Machine-learning estimates, not calculations

ML-r2SCAN run on Al2O3 (space group R-3c), 0 state of Zn in interstitial configuration, corundum finished: energy barrier for diffusion (excluding formation) = 1.48 eV
surrogate HSE06 run on β-Si3N4, single N vacancy directly beside a single Ga atom replacing Si finished: binding energy, neutral complex from neutral partners = 4.08 eV
surrogate HSE06 run on zinc-blende GaAs, Mo_Ga-Sr_Ga pair (remark: shallow levels aren't counted) finished: thermodynamic charge transition level (0/-1) from the valence band = 1.03 eV
surrogate HSE06 run on hexagonal BN, Ge occupying one B site paired with a single Hf atom replacing B at nearest-neighbour distance (remark: shallow levels aren't counted) finished: transition level below conduction band (-1/-2) = 0.36 eV
ML-predicted HSE06 run on 3C-GaP, complex of Se on the P site and Ti at a Ga site finished: binding energy (positive if they attract) (Fermi level at the conduction band's bottom) = 0.81 eV
ML-estimated HSE06 run on monoclinic ZrO2, 1NN complex of a single Mg atom replacing Zr with an interstitial Zr atom (remark: shallow levels aren't counted) finished: +2/+1 level relative to the VBM = 3.81 eV
ML-estimated HSE06 run on silicon, Lu_Si substitution paired with a Sn_Si substitution finished: binding energy (positive if they attract) (between neutral defects) = 0.17 eV
estimated HSE06 run on MgO (space group Fm-3m), complex of N replacing an O atom and Zr at a Mg site finished: complex binding energy for total charge +1 = 1.9 eV